Machine-learning estimates, not calculations

compound & symmetry & case & method & remark & +2/+1 ionization level above the VBM [eV] \\
\hline
bixbyite In2O3 & Ia-3 & nearest-neighbour pair of one Nb atom in place of a host In atom and Be substituting for In & ML-estimated HSE06 & shallow levels aren't counted & 0.49 \\